About these data: all values are estimated by a machine-learned model of the named method and are neither calculated nor measured. Some random noise has been added.

For B-ended aluminium diboride-type NbB2(0001) coated with CuAu(101), with N at 8.0 atoms per nm² at the boundary (remark: not checked against measurements), the work of adhesion (energy per area to part the interface into relaxed surfaces, leaving the impurity where the energy is lower) at the ML-estimated r2SCAN level of theory is about 0.28 J/m².
According to ML-estimated r2SCAN, the segregation energy (energy change on moving the dopant from inside the semiconductor to its most stable interface site) for substitutional P on the Si site at an interface site in the Sc3In (relaxed from COD 2310365)/Si(110) stack (remark: an idealized interface) equals about -0.9 eV.
If you need the defect-pair binding energy (all species neutral, positive for attraction) for the 1NN complex of one Sc atom in place of a host Ge atom with In substituting for Ge in SiGe, ML-estimated HSE06 gives 0.39 eV.
This section concerns the MnSi/Ge(001) interface with the Te_Ge substitutional defect (remark: an idealized interface), whose interfacial dopant segregation energy in ML-estimated r2SCAN is -2.05 eV.
The ML-estimated HSE06 result for the defect-pair binding energy of one Nb atom in an interstitial position in the first coordination shell of Cr on the Ge sublattice in Ge (Fd-3m) (remark: all defects neutral) is 2.77 eV.
What does ML-estimated HSE06 give for the total binding energy of a complex of one vacancy and one Ga and one Mg on adjoining lattice sites in germanium (remark: all defects neutral)? 2.42 eV.
Question: For the Ag interstitial placed at the WB-on-Si(110) interface (remark: an idealized interface), what is the bulk-to-interface segregation energy in ML-estimated r2SCAN? Answer: -2.2 eV.
With exchange and correlation described by ML-estimated r2SCAN, the relaxed separation energy per unit area for the NiAl(110)-on-YOF(0001) (rhombohedral oxyfluoride structure) interface carrying F at an areal density of 5.0 nm^-2 (remark: not checked against measurements) is 0.6 J/m².
What does ML-estimated r2SCAN give for the dopant segregation energy of As on a host lattice site located at the Si(001)/ScPd2Ga (relaxed from COD 1523491) boundary (remark: an idealized interface)? -0.71 eV.
What does ML-estimated r2SCAN give for the work of separation (relaxed separated slabs minus the joined interface, per unit area, with the impurity on its preferred side) of an overlayer of Ta(110) on TiAl-ended antiperovskite-type Ti3AlN(001) with Cr impurities at 7.4e14 cm⁻² at the buried interface (remark: not checked against measurements)? 3.8 J/m2.
The ML-estimated r2SCAN data give the dopant segregation energy (best interface site relative to the semiconductor interior, negative if the interface is preferred) for interstitial Al at the plane of contact between Zr5Ge3 (Mn5Si3 type) and Ge(110) (remark: an idealized interface) as about -2.3 eV.
